Calculated results with some random noise added

At the approximate r2SCAN level, v_Si-mediated B_Si diffusion in 3C-silicon carbide (neutral, unpaired electrons: 1) shows an E_m (3D) of 7.01 eV.

At the approximate r2SCAN level, Cl migration by the interstitial mechanism in Cu2O (space group Pn-3m) (cuprite, charge -1) (remark: The lowest form's or the saddle's largest moves, in the smaller cell and then in HSE06, add up to over 0.8 Å, so HSE06's value is less sure) shows an E_m (3D) of 0.44 eV.

According to approximate r2SCAN, v_Zn-mediated Na_Zn diffusion in zincblende zinc selenide (-3 charge state) (remark: The guest and the vacancy have formal charges of one sign, so they may repel, and be kept together only by the definition; In r2SCAN a form with the empty site further from the guest, or the host further rearranged, lies up to 0.2 eV below the lowest compact form; The r2SCAN search in 128 sites also met a path whose top is at only about 1.0 eV) has an E_m (3D) of 1.26 eV.

According to approximate HSE06, Ni_i migration in rocksalt magnesium oxide (+2 charge state, unpaired electrons: 2) has an E_m (3D) of 0.68 eV.

According to approximate HSE06, Br_i migration in rutile titanium dioxide (+1 charge state) has an E_m (3D) of 0.47 eV.

At the approximate HSE06 level, Br migration by the interstitial mechanism in GeO2 (space group P42/mnm) (rutile, charge +1) shows a migration barrier E_m in the [0 0 1] direction of 0.27 eV.

According to approximate r2SCAN, v_Al-mediated Sc_Al diffusion in θ-alumina (-3 charge state) has a migration barrier E_m in the [0 1 0] direction of 2.39 eV.

At the approximate r2SCAN level, v_O-mediated F_O diffusion in rutile tin dioxide (+1 charge state) (remark: The lowest form has the vacancy as far from the guest as the definition allows, so they may repel, and be kept together only by the definition; In r2SCAN, at the highest saddle, a mostly filled level lies 0.13 eV above the host's conduction edge, so with that method's gap the defect may not hold this charge there) shows an E_m (3D) of 2.34 eV.

At the approximate r2SCAN level, v_N-mediated O_N diffusion in rocksalt titanium nitride shows an E_m (3D) of 2.83 eV.

According to approximate HSE06, Mn migration by the interstitial mechanism in La2O3 (space group P-3m1) (hexagonal, charge +2, unpaired electrons: 5) (remark: The lowest form's or the saddle's largest moves, in the smaller cell and then in HSE06, add up to over 0.8 Å, so HSE06's value is less sure) has a migration barrier in the (0 0 1) plane of 0.07 eV.

According to approximate r2SCAN, v_As-mediated Se_As diffusion in zincblende gallium arsenide (+2 charge state) (remark: The guest and the vacancy have formal charges of one sign, so they may repel, and be kept together only by the definition) has an E_m (3D) of 2.09 eV.

At the approximate r2SCAN level, He_i migration in fluorite-type nickel disilicide shows an E_m (3D) of 3.49 eV.

At the approximate HSE06 level, P_i migration in zircon-type hafnium silicate (+5 charge state) (remark: r2SCAN's barrier changed by -0.31 eV from the smaller supercell to the larger, so it may not be converged in the cell's size; In r2SCAN a form with the displaced host atom further from the guest, or the host further rearranged, lies up to 0.6 eV below the lowest compact form) shows a migration barrier E_m in the [0 0 1] direction of 1.32 eV.

At the approximate HSE06 level, Pd migration by the interstitial mechanism in YF3 (space group Pnma) (orthorhombic, charge 0) shows a migration barrier E_m in the [0 1 0] direction of 0.45 eV.

According to approximate HSE06, Ru_i migration in ordered zincblende In0.5Ga0.5As (+1 charge state, unpaired electrons: 1) (remark: The search reached its limit of time before it had tried every likely hop, so a lower path is likelier than usual) has a migration barrier in the (0 0 1) plane of 0.85 eV.

According to approximate r2SCAN, Ru_i migration in zincblende boron nitride (+1 charge state, unpaired electrons: 1) has an E_m (3D) of 2.28 eV.

According to approximate r2SCAN, Au_i migration in zincblende gallium phosphide (-1 charge state) has an E_m (3D) of 1.33 eV.

At the approximate r2SCAN level, He_i migration in α-quartz silica (neutral) shows a migration barrier E_m in the [0 0 1] direction of 0.07 eV.

At the approximate r2SCAN level, v_Ir-mediated Ta_Ir diffusion in fcc iridium shows an E_m (3D) of 2.28 eV.

According to approximate r2SCAN, Cl migration by the interstitial mechanism in LaAlO3 (space group R-3c) (rhombohedral, charge -1) (remark: The lowest form's or the saddle's largest moves, in the smaller cell and then in HSE06, add up to over 0.8 Å, so HSE06's value is less sure) has an E_m (3D) of 1.11 eV.

At the approximate HSE06 level, In migration by the interstitial mechanism in ZrO2 (space group P21/c) (monoclinic, charge +3) shows a migration barrier in the (-1 0 2) plane of 2.13 eV.